Surrogate-model predictions

formula, space group, case, theory, remark, result
wurtzite AlN, P63mc, Ca on Al's site next to Sc on Al's site, ML-predicted HSE06, -, binding energy with the Fermi level at mid-gap -0.04 eV
alpha-quartz SiO2, P3221, Nb-on-Si substitution next to Ag occupying one Si site, estimated HSE06, shallow levels aren't counted, transition level above valence band (-2/-3) 7.05 eV
theta-Al2O3, -, Br replacing an O atom paired with a H_i interstitial, ML-predicted HSE06, -, neutral complex dissociation energy 4.12 eV
TiC, Fm-3m, "vacancy-assisted Re on C sites (with V_C), rock-salt", ML-predicted r2SCAN, -, kinetic barrier to long-range diffusion 4.69 eV
bulk 2H-MoS2, -, 1NN complex of Li at a site normally held by Mo with Li substituting for Mo, surrogate HSE06, shallow levels aren't counted, thermodynamic 0/-1 level above the valence band 0.17 eV
InP, F-43m, "H migration by the interstitial mechanism, zinc-blende, charge -1", ML-estimated r2SCAN, -, diffusion barrier 1.17 eV
"Hf0.5Zr0.5O2 in hafnia's polar orthorhombic form, with Hf and Zr in alternate (001) planes", -, "complex of a Mg_Hf substitution and an extra, interstitial Hf atom", estimated HSE06, -, association energy for Mg_Hf(-2) + Hf_i(-1) → Mg_Hf–Hf_i(-3) 0.27 eV
zinc-blende GaAs, -, Hf substituting for Ga paired with O at a site normally held by As at nearest-neighbour distance, estimated HSE06, -, binding energy (positive if they attract) (Hf_Ga(+1) + O_As(-1) → Hf_Ga–O_As(0)) 1.18 eV
β-Ga2O3, -, Ag at a site normally held by Ga directly beside one Si atom in place of a host O atom, ML-estimated HSE06, -, binding energy (positive if they attract) (Ag_Ga(-2) + Si_O(0) → Ag_Ga–Si_O(-2)) 0.61 eV
4H-SiC, P63mc, first-neighbour pair formed by Zn substituting for Si and the O-on-C substitution, ML-HSE06, -, binding energy of the pair in charge state 0 3.33 eV
Y2O3, Ia-3, "Cl migration by the vacancy mechanism, bixbyite, on O's site, paired with a vacancy of O, charge +3", estimated r2SCAN, -, activation energy for migration 1.78 eV
cubic CaF2, -, K on Ca's site next to N on F's site, ML-estimated HSE06, -, pair binding energy for a Fermi level at mid-gap -0.44 eV